Machine-learning estimates, not calculations

monoclinic hafnium oxide, Re–Nb defect pair (Re_Hf–Nb_Hf)
functional: ML-predicted hybrid DFT (HSE06)
Eb (energy cost of separating the pair) for Nb_Hf[1-] + Re_Hf[0] ⇌ (Nb_Hf–Re_Hf)[1-]: 0.16 eV